Estimated by a model fitted to DFT

{"formula": "zinc-blende ZnTe", "case": "Zn-site Sb with an adjacent Zn vacancy, q = +1", "xc": "ML-estimated r2SCAN", "migration barrier [eV]": 1.66}
{"formula": "SiC", "case": "Sn_Si–V_Si complex in charge state -2, 3C", "xc": "ML-r2SCAN", "migration barrier [eV]": 3.71}